Estimates for ideal, clean interfaces

With estimated r²SCAN+rVV10, we obtain for Cmcm HfGe2(010) on Fd-3m LiGa(111) a work of separation of 1.46 J/m².
With estimated r²SCAN+rVV10, we obtain for Cmcm TiSi2(001) on I4/mmm Li2CN2(100) (remark: this method failed a lab check: work of separation) a work of separation of 0.44 J/m².